Output of a DFT surrogate for materials that may not exist (not calculations)

Calculations on Rb2SrCd2S4 (P21/m) with ML-r2SCAN + SOC yield a conduction-band spin splitting Δ_c of 0 meV.
Calculations on BaZnSc2O6 (C2/c) with ML-r2SCAN + SOC yield a conduction-band spin splitting Δ_c of 0 meV.
With ML-r2SCAN + SOC, we obtain for C9H10ClBrO5Te (P-1) a conduction-band spin splitting Δ_c of 0 meV.
Calculations on Li2Sn(SO4)2 (R-3m) with ML-r2SCAN + SOC yield a conduction-band spin splitting Δ_c of 0 meV.